Surrogate-model predictions

BaMoO$_{3}$(111) (Pm-3m)/WC(10-10) (P-6m2) stack by surrogate r2SCAN+rVV10 → work of interfacial separation 3.93 J/m2